Surrogate-model predictions

estimated r2SCAN gives interstitially diffusing Sb in the +3 charge state in CaF2 (fluorite-type) an energy barrier for diffusion (excluding formation) of 2.11 eV. ML-estimated HSE06 gives Zn on Ga's site next to interstitial N in β-Ga2O3 an equilibrium binding energy at the conduction band's bottom of -0.31 eV. estimated HSE06 gives an interstitial Li atom immediately neighbouring substitutional Se on the Si site in diamond cubic Si (remark: shallow levels aren't counted) a thermodynamic charge transition level (+1/0) from the valence band of 1.09 eV. ML-estimated HSE06 gives the nearest-neighbour configuration of the P_O substitutional defect and the Sr_Ti substitutional defect in anatase (TiO2) (remark: shallow levels aren't counted) a thermodynamic charge transition level (+3/+1) from the valence band of 2.8 eV. ML-estimated HSE06 gives Se occupying one O site and W occupying one In site on neighbouring sites in bixbyite In2O3 (Ia-3) a binding energy (positive if they attract) (Fermi level at mid-gap) of 0.07 eV. ML-estimated HSE06 predicts that Nb on Zn's site next to interstitial In in crystalline InGaZnO4, with Ga and Zn ordered in rows (remark: shallow levels aren't counted) has a transition level above valence band (+1/0) of 2.95 eV. ML-estimated HSE06 predicts that Ca on In's site next to Zr on In's site in In0.5Ga0.5As, with In and Ga in alternate (001) planes (the real alloy is mostly random) has a binding energy of the neutral pair of 0.9 eV. ML-estimated HSE06 predicts that one Na atom in place of a host Si atom directly beside the As_Si substitutional defect in α-quartz SiO2 (P3221) (remark: shallow levels aren't counted) has a ε(+1/0) − E_V of 1.25 eV. estimated HSE06 gives the Be_Al-I_O complex in α-Al2O3 (remark: shallow levels aren't counted) a transition level above valence band (0/-2) of 7.77 eV. estimated HSE06 gives F on O's site next to interstitial Na in alpha-quartz GeO2 (P3121) a pair binding energy (F_O(-1) + Na_i(+1) → F_O–Na_i(0)) of 1.45 eV. ML-predicted HSE06 predicts that interstitial O beside Ag substituting for Si in beta-Si3N4 (P63/m) (remark: shallow levels aren't counted) has a transition level for -4/-5 relative to the VBM of 3.71 eV. ML-predicted HSE06 gives a complex of substitutional Sc on the Al sublattice and a Fe interstitial in rhombohedral LaAlO3 (R-3c) (remark: shallow levels aren't counted) a +4/+3 level relative to the VBM of 0.45 eV. surrogate HSE06 gives W on the Zr sublattice as a nearest neighbour of a single Nb atom replacing Zr in monoclinic ZrO2 a binding energy (Fermi level at the host's own trapped hole's level) of -0.14 eV. ML-estimated HSE06 gives the S_O substitutional defect adjacent to a single C atom replacing Hf in monoclinic HfO2 a binding energy (positive if they attract) (Fermi level at mid-gap) of 2.68 eV. surrogate HSE06 gives a complex of N on the C sublattice and F at a site normally held by C at nearest-neighbour separation in cubic diamond (C) a complex binding energy, F_C(-1) + N_C(0) → F_C–N_C(-1) of 4.85 eV. estimated HSE06 predicts that Al on Si's site next to Mn on Si's site in 3C-SiC has a binding energy, neutral complex from neutral partners of 1.25 eV.